Surrogate-model predictions

surrogate HSE06 run on 3C-SiC (F-43m), nearest-neighbor pair of an extra, interstitial lithium atom and a silicon atom occupying a carbon site finished: binding energy evaluated at mid-gap = 0.31 eV